Ru40WSi39 [I4/m] by ML-r²SCAN => energy by which FM order is favored over the best competing order -1 meV per magnetic atom
Al2Se2IBr [Cm] by ML-HSE06 => predicted SOC-corrected band gap 2.85 eV
NdNaGeS4 [P2_1], T = 300 K by ML-r2SCAN+rVV10 => thermal-conductivity-weighted median phonon group velocity 1.96 km/s
Bi5Cr2Se16 [P2/c] by ML-r2SCAN+U => saturation magnetisation μ_0M_s 0.060 T
Ni2NbTiSi4 [P4mm] by ML-r²SCAN => R at λ = 450 nm 48.6 %
Hg4Co3Zn4Al3Ac2 [F-43m] by ML-r²SCAN => transverse acoustic velocity 1.83 km/s
SnCu2ZnSc2Mg5 [Cmce] by ML-r²SCAN => interband imaginary permittivity ε″ at 0.75 eV 60
TiPdTeO6 [P-31c], T = 300 K by ML-r²SCAN => percentage of κ_lat carried by phonon coherences 3.3
HfEuLi2O4 [P3_121], T = 300 K by ML-r²SCAN => lattice thermal conductivity at a crystallite size of 100 nm 2.45 W/(m K)
W2MnTa6 [P-62m] by ML-r²SCAN => R at λ = 450 nm 52.6 %
Cd4V3Nb [Cmcm] by ML-r2SCAN+rVV10 => electron spin polarisation at ε_F -1 %
P6/mmm LaZn5(10-10) on a P4/nmm LaOBr(001) substrate by ML-r2SCAN+rVV10 => interface dipole Δ 0.08 eV
PaNd3O6 [R-3] by ML-r²SCAN => average volume per atom 17.2 Å³ per atom
Ge2IF3 [C222_1] by ML-r2SCAN shifted to the HSE06 gap => static refractive index n(0) 2.06
Pr6P5 [C2/m] by ML-r2SCAN+rVV10 => electronic DOS g(E_F) 0.369 per eV per atom
thallium pyrovanadate [P-3m1] by ML-r²SCAN => highest zone-centre LO frequency 917 cm^-1